A machine-learned model estimated all of the following values to approximate the stated functional; they are not calculations or measurements. Some random noise has been added.

The table lists the ML-estimated HSE06 pairwise binding energy for an extra Ta atom between lattice sites in the first coordination shell of a single Au interstitial in BN (P63/mmc) (remark: all defects neutral) as about 2.4 eV.
At the ML-estimated HSE06 level, the complex binding energy (sum of the two neutral formation energies minus that of the neutral pair) for one Hf atom in place of a host Sn atom and interstitial Nb on neighbouring sites in litharge-type SnO is about -0.48 eV.
Our ML-estimated HSE06 estimate of the pairwise binding energy for Sn at a site normally held by Si as a nearest neighbour of a vacancy on the C sublattice in 4H-SiC (remark: all defects neutral) is 2.06 eV.
Within ML-estimated HSE06, the pair binding energy (neutral charge states, negative if unbound) for the nearest-neighbour configuration of the Ni interstitial and As substituting for B in bulk hexagonal BN comes to 1.8 eV.
For the defect-defect binding energy of a complex of substitutional Br on the C site and a single Zn interstitial at nearest-neighbour separation in 3C-SiC (remark: all defects neutral), ML-estimated HSE06 yields -0.1 eV.
For one Cl atom in place of a host N atom next to the Zn interstitial in bulk hexagonal BN (remark: all defects neutral), we find the ML-estimated HSE06 pairwise binding energy to be 3.40 eV.
The binding energy (drop in energy from two distant neutral defects to one neutral pair) that ML-estimated HSE06 assigns to ZrO2 (P21/c) containing the Cu_i defect and a single W interstitial as nearest neighbours is about 0.0 eV.
The ML-estimated HSE06 data give the neutral complex binding energy for C occupying one F site and one O atom in an interstitial position side by side in CaF2 as about 6.50 eV.
